Estimated by a model fitted to DFT

Formula & Symmetry & System & Functional & Remark & Result \\
\hline
monoclinic HfO$_2$ & No. 14 & tungsten–carbon defect pair (W$_{\mathrm{Hf}}$–C$_{\mathrm{Hf}}$) & ML-predicted DFT-HSE06 & shallow levels aren't counted & (4-/5-) thermodynamic transition level above the valence band edge 5.6 eV \\
4H-SiC & No. 186 & nickel–phosphorus defect pair (Ni$_{\mathrm{i}}$–P$_{\mathrm{Si}}$) & ML-predicted DFT-HSE06 & - & pairing energy (isolated defects minus complex) for P$_{\mathrm{Si}}^{+}$ + Ni$_{\mathrm{i}}^{0}$ → (P$_{\mathrm{Si}}$–Ni$_{\mathrm{i}}$)$^{+}$ 0.13 eV \\